Machine-learning estimates for known or invented materials (not simulated directly):

- CaNpO$_{3}$ in Pnma, orthorhombic, at 300 K: ML-r2SCAN+rVV10 isotopically pure κ$_{ph}$ 3.3 W/mK
- Ba2PdAl2Si3S12 in I4/mcm, at 300 K: ML-r2SCAN meta-GGA isotopically pure κ$_{ph}$ 2.06 W/mK
- La3Sc5Mo2O16 in R-3, at 300 K: ML-r2SCAN meta-GGA isotopically pure κ$_{ph}$ 3.20 W/mK
- K$_{2}$YSiO$_{5}$ in Cmc2$_{1}$, orthorhombic, at 300 K: ML-r2SCAN meta-GGA isotopically pure κ$_{ph}$ 1.88 W/mK
- La$_{2}$ZrO$_{5}$ in C222$_{1}$, orthorhombic, temperature: 300: ML-r2SCAN meta-GGA isotopically pure average lattice thermal conductivity at 300 K (r2SCAN, BTE) 2.59 W/mK
- ScOF in Pmn21, temperature: 300: ML-r2SCAN meta-GGA isotopically pure average lattice thermal conductivity at 300 K (r2SCAN, BTE) 8.5 W/mK
- Pb$_{7}$SiTe$_{8}$ in Fm-3m, cubic: ML-r2SCAN meta-GGA isotopically pure average lattice thermal conductivity at 300 K (r2SCAN, BTE) 0.72 W/mK
- ordered Y$_{3}$Zn$_{2}$InSn$_{1.5}$Ge$_{0.5}$N$_{8}$ in P-1, triclinic, temperature: 300: ML-r2SCAN+rVV10 isotopically pure average lattice thermal conductivity at 300 K (r2SCAN, BTE) 4.0 W/mK
- Ba$_{3}$LaYS$_{6}$ in P-1, triclinic, temperature: 300: ML-r2SCAN+rVV10 isotopically pure average lattice thermal conductivity at 300 K (r2SCAN, BTE) 2.33 W/mK
- Hf7ZrO16 in P-42m, at 300 K: ML-r2SCAN meta-GGA isotopically pure κ$_{ph}$ 2.85 W/mK
- BaSnS$_{3}$ in P2$_{1}$2$_{1}$2$_{1}$, orthorhombic: ML-r2SCAN meta-GGA isotopically pure average lattice thermal conductivity at 300 K (r2SCAN, BTE) 0.91 W/mK
- ordered Ba$_{0.2}$Sr$_{0.4}$Ca$_{0.4}$F$_{2}$ in I4/mmm, tetragonal, at 300 K: ML-r2SCAN meta-GGA isotopically pure κ$_{ph}$ 3.6 W/mK
- FeYO$_{2}$ in P2/c, monoclinic, at 300 K: ML-r2SCAN+U+rVV10 isotopically pure κ$_{ph}$ 6.8 W/mK
- Na$_{4}$Mg$_{2}$Mn$_{3}$F$_{14}$ in Pna2$_{1}$, orthorhombic, at 300 K: ML-r2SCAN+U isotopically pure κ$_{ph}$ 1.63 W/mK
- W$_{3}$Se$_{2}$S$_{4}$ in Pmna, orthorhombic: ML-r2SCAN meta-GGA isotopically pure average lattice thermal conductivity at 300 K (r2SCAN, BTE) 65 W/mK
- Ba$_{3}$LiCa$_{7}$Si$_{3}$N$_{11}$ in P-1, triclinic: ML-r2SCAN meta-GGA isotopically pure average lattice thermal conductivity at 300 K (r2SCAN, BTE) 2.25 W/mK